Calculated results with some random noise added

HfZrO4 (Pc), (Sr_Hf–Sr_Hf) defect complex, an ordered alloy by approximate HSE06 (remark: Sr_Hf–Sr_Hf(-4) can rearrange into a lower defect) => (2-/4-) charge transition level above the VBM 1.89 eV
corundum (Al2O3), (Y_Al–Ca_Al) defect complex by approximate HSE06 => (2+/+) charge transition level above the VBM -0.22 eV
alpha-quartz SiO2 (P3221), interstitial O next to interstitial O by approximate HSE06 => (+/0) charge transition level above the VBM 0.58 eV
4H-SiC, (Sc_Si–Ga_Si) defect complex by approximate HSE06 => (-/2-) charge transition level above the VBM 1.26 eV
monoclinic ZrO2 (P21/c), (Y_Zr–Y_Zr) defect complex by approximate HSE06 (remark: the host may rearrange around Y_Zr–Y_Zr(+1)) => (+/0) charge transition level above the VBM 0.26 eV
monoclinic HfO2 (P21/c), (Si_Hf–Ba_Hf) defect complex by approximate HSE06 (remark: the host may rearrange around Ba_Hf–Si_Hf(0)) => (0/2-) charge transition level above the VBM 2.27 eV
beta-Ga2O3 (C2/m), (Zn_Ga–C_O) defect complex by approximate HSE06 (remark: the host may rearrange around C_O–Zn_Ga(+5); C_O–Zn_Ga(+5) may not be converged) => (5+/3+) charge transition level above the VBM 1.88 eV
alpha-GaN, (Li_Ga–B_Ga) defect complex by approximate HSE06 (remark: the host may rearrange around B_Ga–Li_Ga(+2); the host may rearrange around B_Ga–Li_Ga(+1)) => (2+/+) charge transition level above the VBM -0.14 eV
BN (F-43m), (Vac_B–C_B) defect complex by approximate HSE06 => (0/-) charge transition level above the VBM 2.74 eV
ZB GaAs, (Sn_Ga–Cu_Ga) defect complex by approximate HSE06 => (0/-) charge transition level above the VBM 0.81 eV
2H-MoS2 (P63/mmc), (Vac_Mo–Se_S) defect complex by approximate HSE06 => (-/2-) charge transition level above the VBM 1.02 eV
zinc-blende ZnSe (F-43m), H_i by approximate HSE06 => (+/-) charge transition level above the VBM 2.03 eV